Machine-learning estimates for real and hypothetical materials (not simulated directly)

We ran ML-r2SCAN on Mn3Zn2CdO6 (Cmc21) (at 300 K) and found that its Wigner coherence term as a percentage of total κL is 2.6.

We ran ML-r2SCAN on Ba7Al2Se9 (P312) (at T = 300 K) and found that its Wigner coherence term as a percentage of total κL is 17.3.

We ran ML-r2SCAN on Rb3As5O14 (P31m) (at T = 300 K) and found that its Wigner coherence term as a percentage of total κL is 32.1.

When copper metagermanate (CuGeO3) (C2/c) (at T = 300 K) is calculated with ML-r2SCAN+U, the Wigner coherence term as a percentage of total κL is 5.1.

When VZr2TaO8 (C2/m) (at T = 300 K) is calculated with ML-r2SCAN+U, the Wigner coherence term as a percentage of total κL is 4.6.

We ran ML-r2SCAN+U on Rb2CoO3 (Cmce) (at T = 300 K) and found that its Wigner coherence term as a percentage of total κL is 13.9.

When Mo3Co4ZnGe4 (I-42m) (at T = 300 K) is calculated with ML-r2SCAN+rVV10, the Wigner coherence term as a percentage of total κL is 1.6.

We ran ML-r2SCAN on Li2CeAs2 (P-3m1) (at T = 300 K) and found that its Wigner coherence term as a percentage of total κL is 0.5.

When RbPbIO6 (P6_322) (at T = 300 K) is calculated with ML-r2SCAN, the Wigner coherence term as a percentage of total κL is 5.8.

When ScCr2InSb2O12 (Pc) (at 300 K) is calculated with ML-r2SCAN+U, the Wigner coherence term as a percentage of total κL is 5.7.

When NaBa2IO6 (Fm-3m) (at T = 300 K) is calculated with ML-r2SCAN, the Wigner coherence term as a percentage of total κL is 4.9.

When Zn2Po5Te3Pb6 (Pbcn) (at T = 300 K) is calculated with ML-r2SCAN, the Wigner coherence term as a percentage of total κL is 30.5.